Surrogate-model predictions

tetragonal Ta2Ni(110)/cubic LiGa(110); ML-estimated r2SCAN+rVV10; work of separation: 3.13 J/m²
La(001) coating on Mo-terminated Mo3Si(110); ML-estimated r2SCAN+rVV10 (remark: this method has passed no lab check, and failed one on pairs that react); work of separation: 3.17 J/m²
cubic TlBr(110)/monoclinic LaTaO4(100); ML-estimated r2SCAN+rVV10; work of separation: 0.9 J/m²
orthorhombic BaAg2(011)/hexagonal CoSn(0001); ML-estimated r2SCAN+rVV10; work of separation: 1.84 J/m²
tetragonal Co2B(101)/monoclinic CuAl(10-1); ML-estimated r2SCAN+rVV10; work of separation: 4.03 J/m²
Ta(110) coating on W5Si3(101); ML-estimated r2SCAN+rVV10 (remark: this method has passed no lab check, and failed one on pairs that react); work of separation: 4.75 J/m²
cubic Ca(110)/trigonal Pr2O3(0001); ML-estimated r2SCAN+rVV10 (remark: this method failed a lab check: work of separation); work of separation: 0.98 J/m²
I4/mcm CuAl2(101) on P63/mcm Sc5Ge3(0001); ML-estimated r2SCAN+rVV10; work of separation: 2.72 J/m²
orthorhombic CoGe2(110)/monoclinic CaAl4O7(100); ML-estimated r2SCAN+rVV10 (remark: this method failed a lab check: work of separation); work of separation: 0.81 J/m²
P42/mnm MoO2(101) on P6/mmm BaAg5(11-21); ML-estimated r2SCAN+rVV10; work of separation: 1.47 J/m²
cubic AlSb(111)B/hexagonal CdS(0001)A; ML-estimated r2SCAN+rVV10; work of separation: 1.57 J/m²
cubic ZnTe(110)/tetragonal ZnP2(001); ML-estimated r2SCAN+rVV10; work of separation: 0.29 J/m²
tetragonal Mo2N(001)/hexagonal InGaO3(11-20); ML-estimated r2SCAN+rVV10 (remark: this method failed a lab check: work of separation); work of separation: 2.26 J/m²
cubic Co2MnSi(110)/orthorhombic ZrGe2(010); ML-estimated r2SCAN+rVV10; work of separation: 3.26 J/m²
monoclinic ZnV2O6(10-1)/tetragonal AuI(001); ML-estimated r2SCAN+rVV10; work of separation: 0.22 J/m²
P4/mmm CoPt(001) on Im-3m Fe(110); ML-estimated r2SCAN+rVV10; work of separation: 5.17 J/m²
cubic Co(100)/orthorhombic HfGe2(001); ML-estimated r2SCAN+rVV10; work of separation: 3.73 J/m²
Cmcm ZrSi2(001) on P-3m1 SnS2(0001); ML-estimated r2SCAN+rVV10 (remark: this method failed a lab check: work of separation); work of separation: 1.56 J/m²
R-3c Al2O3(01-12) on I4/mmm Ba4As2O(101); ML-estimated r2SCAN+rVV10; work of separation: 0.79 J/m²
hexagonal ScB2(0001)/rhombohedral MgPdF6(01-12); ML-estimated r2SCAN+rVV10 (remark: this method failed a lab check: work of separation); work of separation: 8.64 J/m²
cubic K2Pt(110)/orthorhombic LaGaO3(001); ML-estimated r2SCAN+rVV10; work of separation: 0.89 J/m²
cubic V3Si(100)/cubic Au(111); ML-estimated r2SCAN+rVV10; work of separation: 3.06 J/m²
monoclinic Zn2V2O7(111)/orthorhombic La4O4Se3(110); ML-estimated r2SCAN+rVV10; work of separation: 1.14 J/m²
orthorhombic Si2N2O(110)/orthorhombic Ca2Ge(001); ML-estimated r2SCAN+rVV10; work of separation: 2.01 J/m²